{"compound": "Zn3CdSe3S", "space_group": "Pmn2_1", "system": "(120) facet, from the bulk band edges", "method": "ML-hybrid DFT (HSE06)", "ionization potential [eV]": 6.3}